# Estimates from a network trained on simulations for possibly hypothetical materials (not calculations)

trigonal Hg2Rb2Cl3F3 (P3)
functional: ML-r2SCAN meta-GGA
mean electron effective mass: 0.50 m_e

Sr3Lu2ZrO8 (P-3m1)
functional: ML-r2SCAN meta-GGA
mean electron effective mass: 0.66 m_e

tetragonal ReRb2Cl2Br4 (I4/m)
functional: ML-r²SCAN+rVV10
mean electron effective mass: 3.6 m_e

RaCa3Be3Cd6Te15 (I-4)
functional: ML-r²SCAN+rVV10
mean electron effective mass: 0.89 m_e

triclinic C10H9BrCuNI (P-1)
functional: ML-r²SCAN+rVV10
mean electron effective mass: 6.0 m_e

trigonal Mo2Ra6PN7 (P321)
functional: ML-r2SCAN meta-GGA
mean electron effective mass: 0.99 m_e

triclinic B9H7ClN2 (P-1)
functional: ML-r²SCAN+rVV10
mean electron effective mass: 4.6 m_e

trigonal Mn2FeO6 (P-31m)
functional: ML-r²SCAN+U+rVV10
mean electron effective mass: 1.91 m_e

orthorhombic Hf3Si2O25N6 (Cmmm)
functional: ML-r2SCAN meta-GGA
mean electron effective mass: 10.9 m_e

trigonal RuSn2C6N6 (P-3)
functional: ML-r²SCAN+rVV10
mean electron effective mass: 1.38 m_e

monoclinic ordered RbAl0.5Ga0.5TeSe (C2/c)
functional: ML-r²SCAN+rVV10
mean electron effective mass: 0.55 m_e

NaHMn2Cl6 (R3)
functional: ML-r²SCAN+U
mean electron effective mass: 6.5 m_e

orthorhombic AlScNa2Sb2Te7 (I212121)
functional: ML-r²SCAN+rVV10
mean electron effective mass: 0.49 m_e

monoclinic SrAsF6Cl (C2)
functional: ML-r²SCAN+rVV10
mean electron effective mass: 0.97 m_e

triclinic Sr7B7WS20 (P-1)
functional: ML-r²SCAN+rVV10
mean electron effective mass: 8.8 m_e

tetragonal ZnGd2RaO5 (I4/mcm)
functional: ML-r2SCAN meta-GGA
mean electron effective mass: 0.84 m_e

orthorhombic Rb3Cs4C3Br13 (Ima2)
functional: ML-r²SCAN+rVV10
mean electron effective mass: 1.87 m_e

monoclinic C42H22Br8O2 (C2)
functional: ML-r²SCAN+rVV10
mean electron effective mass: 5.3 m_e

trigonal Fr2B2Sb2O7 (P-3m1)
functional: ML-r2SCAN meta-GGA
mean electron effective mass: 0.78 m_e

orthorhombic AuI3O8 (Pnc2)
functional: ML-r2SCAN meta-GGA
mean electron effective mass: 1.59 m_e

triclinic B13H15AsO5 (P-1)
functional: ML-r²SCAN+rVV10
mean electron effective mass: 6.9 m_e

BaTiN2 (I-42d)
functional: ML-r2SCAN meta-GGA
mean electron effective mass: 0.72 m_e

ZnHgSe2 (R-3)
functional: ML-r²SCAN+rVV10
mean electron effective mass: 0.093 m_e

Ca2VH16C20N5 (Cmce)
functional: ML-r2SCAN meta-GGA
mean electron effective mass: 8.3 m_e